Rough figures, taken from calculations and perturbed at random.

For F in an interfacial interstitial site of the Ge-on-Si(001) heterostructure (1.69×10¹⁴ per cm²), approximate hybrid DFT (HSE06) gives the solute energy difference (germanium interior minus silicon interior) as about 0.09 eV.
Turning to interstitial O at the Si0.5Ge0.5/Si(110) interface (1.19×10¹⁴ per cm²) (remark: the alloy is an ordered stand-in), the approximate DFT (r2SCAN) partition energy in Si0.5Ge0.5 relative to Si amounts to -0.22 eV.
For an interstitial hydrogen atom at the interface of Al0.5Ga0.5As grown on (001)-oriented GaAs (1.56×10¹⁴ per cm²), we find the approximate hybrid DFT (HSE06) impurity transfer energy from bulk GaAs to bulk Al0.5Ga0.5As to be about -0.18 eV.
Within approximate DFT (r2SCAN), the partition energy in Si0.5Ge0.5 relative to Si for Sb incorporated on Ge or Si sites at the boundary between the Si0.5Ge0.5 layer and the underlying Si(110) (1.19×10¹⁴ per cm²) (remark: the alloy is an ordered stand-in) comes to about 0.04 eV.
For Te incorporated on Ge or Si sites at the boundary between the Si0.75Ge0.25 layer and the underlying Si(001) (1.69×10¹⁴ per cm²) (remark: the alloy is an ordered stand-in), the partition energy in Si0.75Ge0.25 relative to Si at the approximate DFT (r2SCAN) level of theory is -0.08 eV.
The approximate hybrid DFT (HSE06) partition energy in Si0.5Ge0.5 relative to Si for N incorporated on Ge or Si sites at the boundary between the Si0.5Ge0.5 layer and the underlying Si(111) (1.95×10¹⁴ per cm²) (remark: another sort of site lies lower; the alloy is an ordered stand-in) is about 0.1 eV.
We consider C_Ge or C_Si at the Ge/Si0.25Ge0.75(001) heterointerface (1.59×10¹⁴ per cm²) (remark: the alloy is an ordered stand-in), for which the approximate hybrid DFT (HSE06) E(solute in Ge) − E(solute in Si0.25Ge0.75) is 0.10 eV.
Here the impurity transfer energy from bulk GaN to bulk AlN for an interstitial fluorine atom at the interface of AlN grown on (0001)-oriented GaN (2.85×10¹⁴ per cm²) is given by approximate DFT (r2SCAN) as about -0.25 eV.
Modelling Mn in place of Al, Ga or In at the interface of In0.5Al0.5P on In0.5Ga0.5P(001) (1.55×10¹⁴ per cm²) with approximate DFT (r2SCAN), one finds that the impurity transfer energy from bulk In0.5Ga0.5P to bulk In0.5Al0.5P is about 0.14 eV.
Evaluating the E(solute in Si) − E(solute in Si0.75Ge0.25) for Tl in place of Ge or Si at the interface of Si on Si0.75Ge0.25(001) (1.66×10¹⁴ per cm²) (remark: the alloy is an ordered stand-in) with approximate DFT (r2SCAN) gives about 0.21 eV.
Density functional theory with approximate hybrid DFT (HSE06) puts the solute energy difference (germanium interior minus silicon interior) for Sn in place of Ge or Si at the interface of Ge on Si(001) (1.69×10¹⁴ per cm²) at about -0.06 eV.
Method: approximate hybrid DFT (HSE06); property: impurity transfer energy from bulk GaN to bulk In0.25Ga0.75N; structure: phosphorus substituted for nitrogen at the interface of In0.25Ga0.75N grown on GaN(0001) (2.85×10¹⁴ per cm²); value: -0.3 eV.
